Surrogate-model predictions

Q: What does ML-predicted HSE06 give for Be on Hf's site next to interstitial H in monoclinic HfO2 (P21/c) (remark: shallow levels aren't counted)?
A: The (−1/−3) defect level above the top of the valence band is 4.82 eV.

Task: estimate the surrogate HSE06 result for Ca on Al's site next to Hf on Al's site in α-Al2O3 (R-3c) (remark: shallow levels aren't counted).
Answer: acceptor ionization energy (0/−1) 7.19 eV

Task: estimate the ML-HSE06 result for lithium in an interstitial position neighboring carbon-site cobalt (Li_{i}–Co_{C}) in 4H-CSi (remark: shallow levels aren't counted).
Answer: (+3/+2) defect level above the top of the valence band 0.01 eV

Q: What does ML-HSE06 give for a nitrogen interstitial neighboring nitrogen-site carbon (N_{i}–C_{N}) in wurtzite AlN (#186) (remark: shallow levels aren't counted)?
A: The (−1/−2) defect level above the top of the valence band is 3.74 eV.